Surrogate-model predictions

* Fd-3m YPt2(110) on Cmcm HfSi2(001): ML-predicted r²SCAN+rVV10 separation work 3.18 J m⁻²
* film of Ti<sub>3</sub>B<sub>4</sub>(001) (Immm) on Pt<sub>3</sub>Si(10-1) (C2/m): ML-predicted r²SCAN+rVV10 separation work 4.36 J m⁻²
* film of BiSe<sub>2</sub>(10-1) (C2/m) on ZrO<sub>2</sub>(110) (P2<sub>1</sub>/c): ML-predicted r²SCAN+rVV10 separation work 0.73 J m⁻²
* WO<sub>2</sub>(100) (tugarinovite type) covered by Ni(001): ML-predicted r²SCAN+rVV10 (remark: this method has passed no lab check, and failed one on pairs that react) ideal work of separation (W<sub>sep</sub>) 2.59 J m⁻²